Surrogate-model predictions

## 4H-SiC (P63mc), Cl on C's site next to Cl on C's site
ML-predicted HSE06 results
remark: shallow levels aren't counted
(+/0) defect level below the bottom of the conduction band: 0.75 eV

## monoclinic HfO2 (P21/c), Te on O's site next to a vacancy of O
ML-predicted HSE06 results
remark: shallow levels aren't counted
(+/0) defect level below the bottom of the conduction band: 1.38 eV

## alpha-Al2O3 (R-3c), manganese-vacancy pair (Mn_Al–V_Al)
estimated HSE06 results
remark: shallow levels aren't counted
(−/2−) defect level below the bottom of the conduction band: 5.98 eV

## alpha-quartz SiO2, germanium-lithium pair (Ge_Si–Li_Si)
ML-estimated HSE06 results
remark: shallow levels aren't counted
(2−/3−) defect level below the bottom of the conduction band: 3.56 eV